We used a machine-learned model to estimate what the named method would give for every value below; these are not calculations or measurements. Some random noise has been added.

In the case of one C atom in place of a host O atom paired with Ni at an interstitial site at nearest-neighbour distance in MgO, the binding energy (neutral pair relative to its separate neutral parts, positive if bound) from ML-HSE06 is 5.07 eV.
The ML-r2SCAN result for the relaxed separation work (lower of the values for leaving the impurity on the film or on the substrate) of the Ta(110)/MgO(110) (rock salt structure) junction incorporating 3.4 atoms of F per square nanometre (remark: not checked against measurements) is 1.59 J/m².
What does ML-r2SCAN give for the work of separation after relaxation of Ni(111) on rock salt-type VN(110) with H at an areal density of 11.8 nm^-2 between them (remark: not checked against measurements)? about 1.56 J/m2.
The pair binding energy (energy of the isolated neutral defects minus that of the neutral pair) that ML-HSE06 assigns to H at an interstitial site next to S at an interstitial site in Ge is about 0.5 eV.
Note that the ML-r2SCAN segregation energy (final minus initial energy as the dopant leaves the semiconductor interior for the best interface site) for a substitutional Se atom at the interface of Ni (fcc) on Si(001) (remark: an idealized interface) is -2.0 eV.
The ML-HSE06 value of the binding energy (drop in energy from two distant neutral defects to one neutral pair) for the defect formed when a vacancy left by a missing W atom captures C at an interstitial site in bulk 2H-WSe2 is about 1.13 eV.
